Surrogate-model predictions

tetragonal Sn(110) on a hexagonal WSe$_{2}$(0001) substrate; estimated r2SCAN+rVV10 (remark: this method failed a lab check: work of separation); work of separation: 0.4 J/m²
α-Al(111) on a rhombohedral RbErO$_{2}$(10$\bar{1}$4) substrate; estimated r2SCAN+rVV10 (remark: this method failed a lab check: work of separation); work of separation: 0.9 J/m²
tetragonal YSi$_{2}$(001) on a L12 Ni$_{3}$Si(100) substrate; estimated r2SCAN+rVV10; work of separation: 4.4 J/m²
Pm-3m FeCo(110) on P42/mnm SnO2(100); estimated r2SCAN+rVV10 (remark: this method failed a lab check: work of separation); work of separation: 2.7 J/m²
antifluorite Ir$_{2}$P(111) on a hexagonal Al$_{5}$C$_{3}$N(0001) substrate; estimated r2SCAN+rVV10 (remark: this method failed a lab check: work of separation); work of separation: 1.7 J/m²
cubic InSb(100) on an orthorhombic BaTiO$_{3}$(100) substrate; estimated r2SCAN+rVV10; work of separation: 0.7 J/m²
cubic SrTl(110) on an orthorhombic LaGaO$_{3}$(100) substrate; estimated r2SCAN+rVV10 (remark: this method failed a lab check: work of separation); work of separation: 1.6 J/m²
F-43m ZnS(111)B on Cccm SrGa2Te4(010); estimated r2SCAN+rVV10; work of separation: 0.7 J/m²
Sn(100)/MgTiO$_{3}$(0001) (ilmenite type) interface; estimated r2SCAN+rVV10 (remark: this method failed a lab check: a work of adhesion's change between two substrates); work of separation: 0.6 J/m²
hexagonal Ti(0001) on a rhombohedral B$_{6}$As(0001) substrate; estimated r2SCAN+rVV10 (remark: this method failed a lab check: work of separation); work of separation: 5.2 J/m²
fluorite-type HgF$_{2}$(110) on an antifluorite K$_{2}$Te(110) substrate; estimated r2SCAN+rVV10; work of separation: 1.5 J/m²
cubic ScPt$_{3}$(100) on an orthorhombic AgCu$_{2}$PS$_{4}$(010) substrate; estimated r2SCAN+rVV10 (remark: this method failed a lab check: work of separation); work of separation: 1.8 J/m²
bcc Li(100) on a cubic CsAu(110) substrate; estimated r2SCAN+rVV10 (remark: this method failed a lab check: work of separation); work of separation: 0.8 J/m²
orthorhombic Nb$_{5}$B$_{6}$(010) on a tetragonal ZrAl$_{3}$(101) substrate; estimated r2SCAN+rVV10; work of separation: 4.2 J/m²
orthorhombic Mg$_{2}$SiO$_{4}$(101) on a chalcopyrite MgGeP$_{2}$(001) substrate; estimated r2SCAN+rVV10; work of separation: 1.4 J/m²
rhombohedral NiCl$_{2}$(0001) on a tetragonal LuVO$_{4}$(100) substrate; estimated r2SCAN+rVV10; work of separation: 0.3 J/m²
monoclinic TaSb$_{2}$(20$\bar{1}$) on a hexagonal Nb$_{3}$Te$_{4}$(10$\bar{1}$0) substrate; estimated r2SCAN+rVV10; work of separation: 1.3 J/m²
orthorhombic BaAg$_{2}$(011) on an orthorhombic SrSn(001) substrate; estimated r2SCAN+rVV10; work of separation: 1.3 J/m²
cubic LuRh$_{2}$(100) on a hexagonal BN(0001) substrate; estimated r2SCAN+rVV10 (remark: this method failed a lab check: work of separation); work of separation: 0.8 J/m²
Pnnm Pd2B(010) on Fm-3m Ag(111); estimated r2SCAN+rVV10; work of separation: 2.2 J/m²
fcc Pd(100) on a hexagonal Sr(10$\bar{1}$1) substrate; estimated r2SCAN+rVV10; work of separation: 2.8 J/m²
orthorhombic Pb$_{2}$OClF(010) on a tetragonal InGaAs$_{2}$(001) [zincblende (100)] substrate; estimated r2SCAN+rVV10; work of separation: 0.5 J/m²
C2/c Ba2ZnO3(010) on P63mc InN(11-20); estimated r2SCAN+rVV10; work of separation: 1.3 J/m²
rhombohedral TlErS$_{2}$(0001) on a rhombohedral RbLuO$_{2}$(0001) substrate; estimated r2SCAN+rVV10; work of separation: 0.5 J/m²